Machine-learning estimates, not calculations

| Crystal | Method | Remark | Result |
|---|---|---|---|
| film of CoAl(110) on TiAl-terminated Ti₃AlN(001) (antiperovskite type) | ML-r2SCAN+rVV10 | this method has passed no lab check, and failed one on pairs that react | interfacial cleavage energy 3.47 J/m2 |
| TaB₂(101̄1) covered by YZn(111) | ML-r2SCAN+rVV10 | - | work of separation (WoS) 2.9 J/m2 |
| Fm-3m Cs2GeF6(111) on R-3m YOF(0001) | ML-r2SCAN+rVV10 | - | work of separation (WoS) 0.26 J/m2 |
| Os(0001) covered by MgCu₂(110) | ML-r2SCAN+rVV10 | - | work of separation (WoS) 3.91 J/m2 |